| Crystal | Symmetry | Functional | Reflectance at the dip minimum [%] |
|---|---|---|---|
| MnPt2Zn | P4/mmm | ML-DFT (r2SCAN) | 53.3 |
| As16CeLaSc7Zr7 | I4/mmm | ML-DFT (r2SCAN) | 36.5 |
| AlBa3Ge2La2V3 | R3 | ML-DFT (r2SCAN) | 44.6 |
| BaLaNiO4 | I4mm | ML-r²SCAN+U | 8.9 |
| Al6As2P | P-62m | ML-DFT (r2SCAN) | 55.2 |
| Y8SiBi3Te4 | R-3m | ML-r²SCAN+rVV10 | 30.7 |
| AgBaPd | P-6m2 | ML-DFT (r2SCAN) | 38.6 |
| CoIr2Nb | Cmcm | ML-DFT (r2SCAN) | 57.4 |
| Ba2GaGe4Rh3 | P-4m2 | ML-DFT (r2SCAN) | 39.5 |
| La2Ir4Sn3Sb | C2/m | ML-DFT (r2SCAN) | 39.8 |
| BiCuNSr | P4/nmm | ML-r²SCAN+rVV10 | 18.9 |
| PdRuSr2 | P4/mmm | ML-DFT (r2SCAN) | 43.3 |